Estimated by a model fitted to DFT

When VH2 (111) [Fm-3m] on top of Sn (101) [I4_1/amd] is calculated with surrogate r²SCAN+rVV10, the work of separation is 1 J/m².
When TiW (100) [Fd-3m] [bcc (100)] on top of Ac (100) [Fm-3m] is calculated with surrogate r²SCAN+rVV10, the work of separation is 2 J/m².
We ran surrogate r²SCAN+rVV10 on Pt3Si (110) [C2/m] on top of BaMg2Sb2 (0001) [P-3m1] (remark: this method failed a lab check: work of separation) and found that its work of separation is 1.9 J/m².
When P63/mmc WB2(10-12) on Pm-3m Ti3InN(100) is calculated with surrogate r²SCAN+rVV10, the work of separation is 4.4 J/m².
We ran surrogate r²SCAN+rVV10 on LuPd (110) [Pm-3m] on top of La2O3 (0001) [P-3m1] (remark: this method failed a lab check: work of separation) and found that its work of separation is 1.7 J/m².
We ran surrogate r²SCAN+rVV10 on IrO2 (101) [P4_2/mnm] on top of VRh3 (111) [Pm-3m] and found that its work of separation is 3.9 J/m².
We ran surrogate r²SCAN+rVV10 on C (111) [Fd-3m] on top of Ge2Sb2Te5 (0001) [P-3m1] and found that its work of separation is 1.2 J/m².
When HfIr3 (100) [Pm-3m] on top of BaCO3 (101) [Pnma] is calculated with surrogate r²SCAN+rVV10 (remark: this method failed a lab check: work of separation), the work of separation is 1.1 J/m².